Surrogate-model predictions

{"formula": "o-HfO2", "sg": "Pca21", "case": "extra, interstitial H atom paired with interstitial Hf", "xc": "estimated HSE06", "neutral-state association energy [eV]": 2.97}